| Formula | Symmetry | Method | Remark | Result |
|---|---|---|---|---|
| La4SbPTe2 | P2/m | ML-r2SCAN+rVV10 | - | longitudinal sound speed 4.21 km/s |
| trigonal SbSeCl | P3m1, #156 | ML-DD-r2SCANH with spin-orbit coupling | - | excess of the least direct gap over the band gap by DD-r2SCANH 0.038 eV |
| monoclinic La$_8$CPd$_2$ | C2/m, #12 | ML-r²SCAN | - | resistivity times mean free path along best axis 25.0 ×10⁻¹⁶ Ω m² |
| triclinic Cs$_5$TiBi$_2$Sb$_{10}$ | P$\bar{1}$, #2 | ML-r²SCAN | - | net magnetic moment 0.000 μB/atom |
| SrDy2O4 | Pnma | ML-PBEsol | 4f levels left out | estimated least direct gap 3.65 eV |
| orthorhombic Mg$_7$TiSiRh$_3$Au$_{15}$ | Pmma, #51 | ML-r²SCAN | - | Poisson ratio 0.364 |
| K3TaPoSe3 | R3m | ML-r2SCAN+rVV10 shifted to the HSE06 gap | - | birefringence at 589 nm 0.091 |
| orthorhombic TaNiRhSc | Pmmm, #47 | ML-r²SCAN | - | resistivity times mean free path along worst axis 12.0 ×10⁻¹⁶ Ω m² |